Properties predicted by machine learning for materials that may not exist.

[ML-r²SCAN] CuAlO₂ in P4̄m2, (110) facet, from the bulk band edges: ionization potential = 4.93 eV
[ML-r²SCAN+rVV10 with HSE06 band edges] ML gallium selenide on an yttrium(0001) electrode (remark: this method failed a lab check): n-SBH = 1.60 eV
[ML-r²SCAN+rVV10] amorphous P-Si-W-O (cation ratio P:Si:W = 40:30:30) (remark: a learned potential made the glass): Young modulus = 45.1 GPa
[ML-r²SCAN+U] Sr₃Co₂O₆ in Ccce: effective mass of a hole (m*h) = 2.45 m_e